Learned estimates of DFT results for known or invented materials (not simulated directly).

CuTeBr (P4122, #91) by ML-r2SCAN -> shear modulus 11.8 GPa
BaCdSe2 (Pmn21, #31), selenium self-interstitial, growth conditions most conducive to defect formation by ML-r2SCAN+rVV10 with HSE06 band edges (remark: further charges may be stable) -> defect formation energy with EF halfway between the VBM and CBM 0.85 eV
Bi2InTaO7 (Imma, #74) by ML-G0W0 with spin-orbit coupling -> predicted electronic band gap 3.11 eV
Ti3Si13H4O30 (P-3m1), (01-12) surface by ML-r2SCAN -> γ_surf 0.97 J m⁻²
amorphous W67Hf33 oxynitride with 17% N by ML-r2SCAN+rVV10 (remark: a learned potential made the glass) -> tensile modulus 75 GPa
CsNaMoO4 (F-43m, #216) by ML-r2SCAN and r2SCAN+rVV10 -> electronic part of the relative permittivity (εel) 2.46
crystalline MoZn on amorphous HfO2 by ML-r2SCAN (remark: a learned potential made the glass) -> work of separation W_sep without relaxation 1.86 J m⁻²
single-layer SnS2 contacted by NbSe2 by ML-r2SCAN+rVV10 -> ideal work of separation (unrelaxed) 0.24 J m⁻²
glassy In58H42 (at.%, 2.001 g/cm3) by ML-r2SCAN (remark: a learned potential made the glass) -> total dielectric constant (electronic + ionic) 18.7
glassy In35Ge41Te24 (at.%) by ML-r2SCAN+rVV10 (remark: a learned potential made the glass) -> energy of formation ΔEf -0.04 eV/atom
glassy (HfO2)0.907(Sc2O3)0.093 by ML-r2SCAN (remark: a learned potential made the glass) -> total dielectric constant (electronic + ionic) 19.4
C2H5N4O3PZn (P21/c, #14) by ML-r2SCAN+rVV10 -> valence-band hole effective mass 7.8 m_0
glassy (TiO2)0.395(SiO2)0.339(La2O3)0.13(WO3)0.136 by ML-r2SCAN (remark: a learned potential made the glass) -> total dielectric constant (electronic + ionic) 15.2
ScMo2B4 (Immm, #71) by ML-r2SCAN -> predicted electronic band gap 0.00 eV
YWN3 (P21/m), interstitial H by ML-DD-RSH-CAM (remark: further charges may be stable) -> (+/0) charge transition level above the VBM 2.50 eV
BaTiO3/PbTi0.75Hf0.25O3 heterojunction, strained to SrTiO3 (001) by an ML model of a dielectric-dependent hybrid+SOC (remark: this method failed a lab check) -> electron barrier from BaTiO3 into PbHf0.25Ti0.75O3 0.01 eV
Pm2Se3 (Pnma, #62), promethium self-interstitial by ML-HSE06 (remark: further charges may be stable; 4f levels left out) -> (+/0) charge transition level above the VBM 1.02 eV
Y6Sc6Po3Ge2Te3As4 (P21/m, #11) by ML-r2SCAN+rVV10 -> predicted electronic band gap 0.00 eV
CaO(100) [Fm-3m]/Cu2ZnSnS4(100) [I-4] stack by ML-r2SCAN+rVV10 (remark: this method failed a lab check) -> ideal work of separation 0.31 J m⁻²
TiAl(101) deposited on KBr(110) by ML-r2SCAN+rVV10 with HSE06 band edges -> n-type barrier height 1.38 eV
RuP3As2 (P1, #1), oxygen on the arsenic site by ML-r2SCAN with HSE06 band edges (remark: further charges may be stable) -> (+/0) charge transition level above the VBM 0.80 eV
glassy (ZnO)0.484(TiO2)0.418(Al2O3)0.099 by ML-r2SCAN (remark: a learned potential made the glass) -> total dielectric constant (electronic + ionic) 17.9
SrUO4 (I41/amd), (310) surface by ML-r2SCAN -> γ_surf 0.66 J m⁻²
Mo (molybdenum), Zn at infinite dilution by ML-r2SCAN -> solution energy E_sol (elemental solute reference) 0.47 eV
double-layer AgCSeO3F3 by ML-r2SCAN+rVV10 (remark: this method failed a lab check) -> W_sep 0.191 J m⁻²
Se dissolved in Cu at 400 K by ML-r2SCAN -> grain-boundary segregation free energy ΔG_seg -0.86 eV
MgSc8MnZn10 (P4/mmm, #123) by ML-r2SCAN -> predicted electronic band gap 0.00 eV
Ba9As4S15 (R3m, #160) by ML-HSE06 -> electronic part of the relative permittivity (εel) 4.83
KCeTe2 (R-3m, #166) by ML-r2SCAN+rVV10 and HSE06 -> εs 10.8
Mg2NF(101) [I41/amd]/Si3N4(10-10) [P63/m] stack by ML-r2SCAN+rVV10 with HSE06 band edges -> hole barrier from Mg2NF into Si3N4 0.59 eV
AgAuF4(110) [I4/mcm]/Ti8C5(0001) [R-3m] stack by ML-r2SCAN+rVV10 (remark: this method failed a lab check) -> ideal work of separation 6.06 J m⁻²
glassy (Al2O3)0.351(WO3)0.446(BaO)0.203 by ML-r2SCAN+rVV10 (remark: a learned potential made the glass) -> tensile modulus 59 GPa